Zn$_{2}$ZrO$_{4}$ (space group P2$_{1}$), neutral Zn monovacancy, Zn-rich; ML-r²SCAN; total magnetic moment change ΔM: 1.57 μ_B
SrAl$_{2}$Ta$_{2}$O$_{9}$ (space group Cmc2$_{1}$), neutral Sr monovacancy, Sr-rich; ML-r²SCAN; total magnetic moment change ΔM: 0.19 μ_B
ScAlZn (space group P$\bar{6}$2m), neutral Zn monovacancy, Zn-rich; ML-r²SCAN; total magnetic moment change ΔM: 0.00 μ_B
Ca$_{3}$Hf$_{2}$O$_{7}$ (space group Cmc2$_{1}$), neutral Hf monovacancy, Hf-rich; ML-r²SCAN; total magnetic moment change ΔM: 0.18 μ_B
Y$_{2}$FeSi$_{2}$ (space group C2/m), neutral Y monovacancy, Y-rich; ML-r²SCAN; total magnetic moment change ΔM: 0.39 μ_B
Fe$_{3}$CoSiSn$_{2}$ (space group I4/mcm), neutral Fe monovacancy, Fe-rich; ML-r²SCAN; total magnetic moment change ΔM: -1.81 μ_B
MgNi2O4 (space group I41/amd), neutral Mg vacancy, Mg-rich; ML-r2SCAN+U; total magnetic moment change ΔM: -2.34 μ_B
Zr$_{3}$Al$_{3}$N$_{5}$ (space group P6$_{3}$/mmc), neutral Zr monovacancy, Zr-rich; ML-r²SCAN; total magnetic moment change ΔM: -0.01 μ_B
Ca2AgGe3 (space group Fmmm), neutral Ge vacancy, Ge-rich; ML-r²SCAN; total magnetic moment change ΔM: -0.01 μ_B
Ca$_{3}$SrTi$_{4}$O$_{12}$ (space group P1), neutral Sr monovacancy, Sr-rich; ML-r²SCAN; total magnetic moment change ΔM: 0.00 μ_B
SrIrPd (space group P2$_{1}$3), neutral Sr monovacancy, Sr-rich; ML-r²SCAN; total magnetic moment change ΔM: -0.01 μ_B
Mg2HgBeS4 (space group I-42m), neutral Be vacancy, Be-rich; ML-r²SCAN; total magnetic moment change ΔM: -0.01 μ_B
FePdO$_{2}$ (space group R$\bar{3}$m), neutral O monovacancy, O-rich; ML-r2SCAN+U; total magnetic moment change ΔM: 0.01 μ_B
CuPN$_{2}$ (space group I$\bar{4}$2d), neutral P monovacancy, P-rich; ML-r²SCAN; total magnetic moment change ΔM: 1.90 μ_B
Zr$_{4}$BC$_{2}$ (space group Cmcm), neutral Zr monovacancy, Zr-rich; ML-r²SCAN; total magnetic moment change ΔM: -0.02 μ_B
tetragonal Cu2ZnGeS4 (space group No. 121), V(Ge)^{0} defect, Ge-rich; ML-r²SCAN; total magnetic moment change ΔM: 0.01 μ_B
FeVMoO$_{7}$ (space group P31m), neutral O monovacancy, O-rich; ML-r²SCAN; total magnetic moment change ΔM: 0.61 μ_B
SiV4Se8 (space group I-4m2), neutral Si vacancy, Si-rich; ML-r²SCAN; total magnetic moment change ΔM: -2.45 μ_B
Pt$_{5}$GeSi (space group P4/mmm), neutral Si monovacancy, Si-rich; ML-r²SCAN; total magnetic moment change ΔM: 0.00 μ_B
PuTe$_{3}$ (space group P2$_{1}$/m), neutral Te monovacancy, Te-rich; ML-r2SCAN+rVV10; total magnetic moment change ΔM: 0.20 μ_B
V$_{16}$SiP (space group Pnma), neutral vanadium monovacancy, V-rich; ML-r²SCAN; total magnetic moment change ΔM: 0.22 μ_B
Y$_{2}$NiPt$_{3}$Si$_{4}$ (space group P$\bar{4}$m2), neutral Pt monovacancy, Pt-rich; ML-r²SCAN; total magnetic moment change ΔM: 0.00 μ_B
Ba$_{8}$Rh$_{2}$Ti$_{3}$ (space group C2/m), neutral Ti monovacancy, Ti-rich; ML-r²SCAN; total magnetic moment change ΔM: 0.80 μ_B
ZnSi (space group Pnma), neutral Zn monovacancy, Zn-rich; ML-r²SCAN; total magnetic moment change ΔM: 0.00 μ_B